Calculated results with some random noise added

approximate HSE06 gives a single Si vacancy with the B_Ge substitutional defect as its nearest neighbour in zinc-blende SiGe in F-43m (an ordered alloy) (remark: at or just beyond a band edge in HSE06) a -2/-3 level below the conduction band minimum of 0.1 eV.

approximate HSE06 gives interstitial H beside N substituting for O in HfO2 in Pca21 (remark: the host may rearrange around N_O–H_i(+6); N_O–H_i(+6) may not be converged) a +6/+4 thermodynamic level below the CBM of 5.15 eV.

approximate HSE06 predicts that Al in place of one La atom paired with Si replacing a La atom in hexagonal La2O3 in P-3m1 has an energy of the +2/+1 transition below the conduction band bottom of 4.93 eV.

approximate HSE06 predicts that C on S's site next to Ti on Mo's site in 2H-MoS2 in P63/mmc has a depth of the -1/-2 level below the CBM of 1 eV.

approximate HSE06 predicts that the N_Si-O_i complex in silicon has a depth of the +1/0 level below the CBM of 0.79 eV.

approximate HSE06 gives a complex of the Ca-on-Zr substitution and a single Ca atom replacing Zr at nearest-neighbour separation in monoclinic ZrO2 (remark: the host may rearrange around Ca_Zr–Ca_Zr(+1); a lower state of Ca_Zr–Ca_Zr(+1) may be missing; the host may rearrange around Ca_Zr–Ca_Zr(0)) a transition level below conduction band (+1/0) of 4.36 eV.

approximate HSE06 predicts that the N_O-H_i pair in rutile GeO2 (remark: N_O–H_i(+4) may not be converged) has a E_C − ε(+4/+1) of 3.81 eV.

approximate HSE06 gives a nearest-neighbor pair of a N atom at an interstitial site and a N interstitial in wurtzite AlN in P63mc a ε(0/-1) measured down from the conduction band edge of 2.18 eV.

approximate HSE06 gives an extra H atom between lattice sites adjacent to the Cl_O substitutional defect in cuprite Cu2O a transition level below conduction band (+1/0) of 1.08 eV.

approximate HSE06 gives a complex of the O-on-N substitution and Si occupying one B site at nearest-neighbour separation in h-BN a ε(+2/+1) measured down from the conduction band edge of 3.67 eV.

approximate HSE06 predicts that a complex of Mg in place of one Ga atom and a missing Ga atom in wurtzite GaN in P63mc (remark: the host may rearrange around Mg_Ga–v_Ga(+1); the host may rearrange around Mg_Ga–v_Ga(0); Mg_Ga–v_Ga can rearrange into a lower defect) has a charge transition level (+1/0) below the conduction band minimum of 2 eV.

approximate HSE06 gives a nearest-neighbor pair of an O_i interstitial and silicon on the aluminum site in α-Al2O3 a +2/+1 transition level relative to the CBM (downward) of 7.61 eV.

approximate HSE06 gives the nearest-neighbour configuration of the C_P substitutional defect and Cd at a site normally held by In in zinc-blende InP (remark: C_P–Cd_In can rearrange into a lower defect) an energy of the -1/-2 transition below the conduction band bottom of 1.13 eV.

approximate HSE06 predicts that a H_i interstitial in bulk 2H-WS2 has a E_C − ε(+1/0) of 0.47 eV.